Estimates from a network trained on simulations for real and hypothetical materials (not simulated directly)

* LuSF in R-3m: ML-r²SCAN electron effective mass 0.67 m_0
* PaLaS₄ in P4/mmm: ML-r2SCAN+rVV10 electron effective mass 1.90 m_0
* Cu2BiAlS4 in P3: ML-r²SCAN electron effective mass 0.61 m_0
* Ba₃Ge₂O₇ in P2₁: ML-HSE06 with spin-orbit coupling where it matters, over all directions electron effective mass 0.44 m_0
* ordered Al₀.₂₅In₀.₅Ga₀.₂₅Sb in Pc: ML-r2SCAN+rVV10 electron effective mass 0.071 m_0
* Fe₂Fr₂P₂O in P2₁: ML-r2SCAN+rVV10 electron effective mass 2.71 m_0
* ZnLiNaGeO₄ in I-4: ML-HSE06 with spin-orbit coupling where it matters, over all directions electron effective mass 0.40 m_0
* Y₂Na₂GeS₆ in C2/m: ML-r2SCAN+rVV10 electron effective mass 0.74 m_0
* Fr₂TeO₃ in P321: ML-r2SCAN+rVV10 electron effective mass 1.25 m_0
* Cu₂ZnV₂TiO₈ in P1: ML-r2SCAN+U electron effective mass 5.1 m_0
* Zn4TeSe3 in P3m1: ML-r2SCAN+rVV10 electron effective mass 0.138 m_0
* Mo₂TbRbO₈ in Pbcn: ML-r²SCAN electron effective mass 3.1 m_0